# Machine-learning estimates for real and hypothetical materials (not calculations)

We ran ML-r2SCAN meta-GGA on Br-doped Ni at 600 K and found that its free energy of segregation to grain boundaries is -1.3 eV.
We ran ML-r2SCAN meta-GGA on Ru in Pd at 600 K and found that its free energy of segregation to grain boundaries is -0.2 eV.
We ran ML-r2SCAN meta-GGA on Mo-doped Ru at 450 K and found that its free energy of segregation to grain boundaries is -0.2 eV.
We ran ML-r2SCAN meta-GGA on Tc-doped Ag at 600 K and found that its free energy of segregation to grain boundaries is 0.0 eV.
When Ba dissolved in Co (hcp) at 900 K is calculated with ML-r2SCAN meta-GGA, the free energy of segregation to grain boundaries is -2.0 eV.
We ran ML-r2SCAN meta-GGA on F-doped Cu at 700 K and found that its free energy of segregation to grain boundaries is -0.9 eV.
When V-doped Mo at 550 K is calculated with ML-r2SCAN meta-GGA, the free energy of segregation to grain boundaries is 0.0 eV.
When Mn-doped Cu at 800 K is calculated with ML-r2SCAN meta-GGA, the free energy of segregation to grain boundaries is -0.2 eV.